Estimates for ideal, clean interfaces

We ran estimated r²SCAN+rVV10 on P-3m1 PtTe2(0001) on P6422 TaSi2(0001) and found that its work per unit area to separate the interface into two free surfaces is 1.23 J m⁻².